Surrogate-model predictions for possibly hypothetical materials

Compound	Symmetry	Functional	Predicted band gap [eV]
monoclinic BaY<sub>5</sub>Al<sub>4</sub>NiPd<sub>6</sub>	Cm	ML-DFT (r2SCAN)	0.00
tetragonal Nb<sub>2</sub>CuBi<sub>5</sub>	P4/mmm	ML-DFT (r2SCAN)	0.00